ML-r2SCAN+rVV10 gives Cs3KBr4 (Cmmm) an electron effective mass m* of 0.38 m_e.
ML-r2SCAN+rVV10 gives amorphous P$_{0.57}$Mg$_{0.43}$O$_{x}$N$_{y}$ (N/(N+O) = 0.48) (remark: a learned potential made the glass) a formation energy per atom (E$_{form}$) of -1.87 eV/atom.
ML-r2SCAN+rVV10 gives In$_{3}$Al$_{3}$Ba$_{6}$As$_{10}$ (P4/nmm, No. 129) a bulk modulus of 45.1 GPa.
an ML model of a dielectric-dependent hybrid+SOC gives the β-AlIn$_{0.25}$Ga$_{0.75}$O$_{3}$/β-Ga$_{2}$O$_{3}$ heterojunction grown on β-Al$_{1.25}$In$_{0.5}$Ga$_{0.25}$O$_{3}$($\bar{2}$01) (remark: this method failed a lab check) a valence band discontinuity ΔE$_{v}$ (positive if higher in β-AlIn$_{0.25}$Ga$_{0.75}$O$_{3}$) of -0.07 eV.
ML-r2SCAN with HSE06 band edges predicts that the 4H-SiC(0001)–Hf$_{4}$CuSi$_{4}$ interface (remark: this method failed a lab check) has an electron Schottky barrier of 1.01 eV.
ML-r2SCAN with hybrid band edges gives Si$_{2}$B$_{2}$O$_{7}$ on Ge (remark: a learned potential made the glass; this method failed a lab check) a CBO (Si$_{2}$B$_{2}$O$_{7}$ minus Ge) of 4.75 eV.
ML-r2SCAN+rVV10 gives amorphous Zn51Sn29Si20 oxide (remark: a learned potential made the glass) a formation energy per atom (E$_{form}$) of -1.96 eV/atom.
ML-r2SCAN meta-GGA gives palladium in molybdenum at 600 K a free energy of solute segregation to grain boundaries of -1.17 eV.
ML-r2SCAN meta-GGA gives Y$_{2}$O$_{6}$Se (C2/c, No. 15) a static dielectric constant κ of 13.3.
ML-r2SCAN meta-GGA gives the O-terminated diamond(001)–MoNi$_{4}$ interface an areal energy density of the interface of -0.83 J/m2.
ML-HSE06 hybrid DFT predicts that W$_{3}$MgC$_{4}$ (Cmmm, No. 65) has an estimated energy band gap of 0.00 eV.
ML-r2SCAN meta-GGA gives CeSrK$_{2}$O$_{4}$ (P2/m, No. 10) an E$_{form}$ of -2.75 eV/atom.
ML-GGA-PBEsol predicts that the (110) face of FeSi$_{2}$ (iron disilicide) (I4/mmm, No. 139) has a surface energy of 1.76 J/m2.
ML-HSE06 hybrid DFT predicts that Mo$_{2}$CrGaO$_{8}$ (Imm2, No. 44) has an estimated energy band gap of 1.87 eV.
ML-r2SCAN with HSE06 band edges gives the 6H-SiC(000$\bar{1}$)–HfRh$_{3}$ interface (remark: this method failed a lab check) an electron Schottky barrier of 1.13 eV.
ML-r2SCAN meta-GGA gives Ni at infinite dilution in Ti (titanium) (P6$_{3}$/mmc, No. 194) an enthalpy of solution from the pure element of 0.26 eV.
ML-r2SCAN+rVV10 gives Al$_{2}$CaBa$_{2}$As$_{4}$ (P2/m, No. 10) an isotropic average of the lattice thermal conductivity tensor at 300 K without isotopic disorder (phonon Boltzmann equation, r2SCAN meta-GGA) of 2.83 W/m-K.
ML-r2SCAN meta-GGA gives a neutral N vacancy in Ca$_{6}$PaB$_{4}$Ru$_{2}$N$_{8}$ (P1, No. 1) (N-rich limit) a ΔE$_{f}$ of 2.71 eV.
ML-r2SCAN meta-GGA gives a neutral Sr vacancy in Sr3DyAlO6 (R-3c) (Sr-rich) a ΔE$_{f}$ of 8.67 eV.
ML-r2SCAN+rVV10 gives AuRb$_{3}$I$_{2}$ (Immm, No. 71) an estimated energy band gap of 3.71 eV.
an ML model of a dielectric-dependent hybrid+SOC gives the KTa$_{0.75}$Nb$_{0.25}$O$_{3}$/BaSn$_{0.25}$Ti$_{0.75}$O$_{3}$ heterojunction grown on LaScO$_{3}$(001) (remark: this method failed a lab check) a conduction band discontinuity ΔE$_{c}$ (positive if higher in BaSn$_{0.25}$Ti$_{0.75}$O$_{3}$) of 0.08 eV.
ML-r2SCAN+rVV10 with HSE06 band edges gives SrO-terminated cubic perovskite-structured SrTiO$_{3}$(001) covered by TiAl(101) an electron Schottky barrier of 0.04 eV.
ML-r2SCAN meta-GGA gives Ga$_{4}$RaK$_{2}$Te$_{7}$S$_{18}$ (P$\bar{1}$, No. 2) (temperature: 300) an isotropic average of the lattice thermal conductivity tensor at 300 K without isotopic disorder (phonon Boltzmann equation, r2SCAN meta-GGA) of 0.49 W/m-K.
ML-r2SCAN meta-GGA gives hexagonal Cd₃SmP₃ (P6₃/m, no. 176) a high-frequency dielectric constant ε$_{∞}$ (r2SCAN) of 11.2.